Surrogate-model predictions

α-W(100) covered by Zn(10$\bar{1}$0); surrogate r²SCAN+rVV10; work of separation: 3.63 J/m^2
corundum-structured In$_{2}$O$_{3}$(11$\bar{2}$0) with a Rh(111) overlayer; surrogate r²SCAN+rVV10 (remark: this method failed a lab check: a work of adhesion's change between two substrates); work of separation: 1.81 J/m^2
RbAlF$_{4}$(001) covered by Ir$_{3}$Si(001); surrogate r²SCAN+rVV10 (remark: this method failed a lab check: work of separation); work of separation: 0.3 J/m^2
TiAl(101) covered by Ni$_{2}$In$_{3}$(0001); surrogate r²SCAN+rVV10; work of separation: 2.4 J/m^2
Ni(100) covered by Ti$_{8}$Se$_{3}$(001); surrogate r²SCAN+rVV10; work of separation: 4.26 J/m^2
Sb$_{2}$Te$_{2}$Se(0001) covered by Si$_{2}$N$_{2}$O(100); surrogate r²SCAN+rVV10; work of separation: 0.73 J/m^2
KCl(110) with an Os(0001) overlayer; surrogate r²SCAN+rVV10 (remark: this method failed a lab check: a work of adhesion's change between two substrates); work of separation: 0.58 J/m^2
B$_{13}$C$_{2}$(0001) covered by TiAl$_{3}$(112); surrogate r²SCAN+rVV10; work of separation: 3.79 J/m^2
CaMg$_{2}$Sb$_{2}$(0001) covered by Mo$_{5}$Si$_{3}$(101); surrogate r²SCAN+rVV10 (remark: this method failed a lab check: work of separation); work of separation: 1.7 J/m^2
Fm-3m Co2MnGe(111) on Fm-3m Al(111); surrogate r²SCAN+rVV10; work of separation: 4.19 J/m^2
MgF$_{2}$(100) with a CuAu(101) overlayer; surrogate r²SCAN+rVV10 (remark: this method failed a lab check: a work of adhesion's change between two substrates); work of separation: 0.39 J/m^2
Ir(111) covered by TaNi$_{2}$(001); surrogate r²SCAN+rVV10; work of separation: 4.83 J/m^2
BaF$_{2}$(110) covered by cubic BN(110); surrogate r²SCAN+rVV10; work of separation: 0.8 J/m^2
CaCl$_{2}$(110) covered by Li$_{3}$Sb(111); surrogate r²SCAN+rVV10; work of separation: 0.41 J/m^2
P-6m2 NbN(10-11) on Pm-3m SrMg(111); surrogate r²SCAN+rVV10; work of separation: 2.03 J/m^2
ZnGeO$_{3}$(0001) covered by Cu(100); surrogate r²SCAN+rVV10 (remark: this method failed a lab check: work of separation); work of separation: 1.25 J/m^2
Bi$_{2}$Te$_{2}$S(0001) covered by K$_{3}$Bi(0001); surrogate r²SCAN+rVV10; work of separation: 0.42 J/m^2
Al(001) on ZnTiO3(0001) (ilmenite structure); surrogate r²SCAN+rVV10 (remark: this method failed a lab check: a work of adhesion's change between two substrates); work of separation: 1.06 J/m^2
Fm-3m LaS(100) on Pm-3m ZrIr3(110); surrogate r²SCAN+rVV10; work of separation: 2.79 J/m^2
BeTe(100) covered by Fe$_{3}$O$_{4}$(100); surrogate r²SCAN+rVV10 (remark: this method failed a lab check: work of separation); work of separation: 1.52 J/m^2
P-6m2 ZrTe(10-10) on I41/a CaMoO4(101); surrogate r²SCAN+rVV10 (remark: this method failed a lab check: work of separation); work of separation: 0.34 J/m^2
P-6m2 NbN(10-11) on P63/mmc InGaO3(0001); surrogate r²SCAN+rVV10 (remark: this method failed a lab check: work of separation); work of separation: 2.78 J/m^2
BaBiO$_{3}$(010) covered by α-W(110); surrogate r²SCAN+rVV10 (remark: this method failed a lab check: work of separation); work of separation: 3.45 J/m^2
TaN-terminated Ta$_{2}$N($\bar{1}$2$\bar{1}$1) with an Al(001) overlayer; surrogate r²SCAN+rVV10 (remark: this method has passed no lab check, and failed one on pairs that react); work of separation: 3.09 J/m^2
SrO(100) covered by Y$_{2}$Ti$_{2}$O$_{7}$(100); surrogate r²SCAN+rVV10; work of separation: 1.27 J/m^2
Be(10$\bar{1}$0) covered by Ta$_{4}$N$_{5}$(001); surrogate r²SCAN+rVV10; work of separation: 3.14 J/m^2
ErAs(100) covered by Al(111); surrogate r²SCAN+rVV10; work of separation: 1.12 J/m^2
Pd$_{3}$P$_{2}$S$_{8}$(0001) covered by Zr$_{5}$Te$_{6}$(10$\bar{1}$0); surrogate r²SCAN+rVV10 (remark: this method failed a lab check: work of separation); work of separation: 0.86 J/m^2
Ti$_{3}$Se$_{4}$(10$\bar{1}$0) covered by Al(110); surrogate r²SCAN+rVV10; work of separation: 1.33 J/m^2
AlF$_{3}$(10$\bar{1}$4) covered by rhombohedral BaTiO$_{3}$(11$\bar{2}$0); surrogate r²SCAN+rVV10; work of separation: 1.49 J/m^2
Hf$_{3}$Si$_{2}$(100) covered by DyH$_{2}$(110); surrogate r²SCAN+rVV10; work of separation: 2.24 J/m^2
NdNbO$_{4}$(22$\bar{1}$) covered by Li$_{2}$Te(111); surrogate r²SCAN+rVV10; work of separation: 0.72 J/m^2